Surrogate-model predictions

Pd (110)/Nb3B2 (100) junction | ML-predicted r2SCAN+rVV10 | work of separation: 5.55 J/m²
CuAu(101) on MgWO4(010) (wolframite structure) | ML-predicted r2SCAN+rVV10 (remark: this method failed a lab check: a work of adhesion's change between two substrates) | work of separation: 0.64 J/m²